Estimates for ideal, clean interfaces

{"compound": "C2/c Ta2O5(100) on R3m MoS2(0001)", "method": "estimated r2SCAN+rVV10", "work of separation [J m⁻²]": 0.39}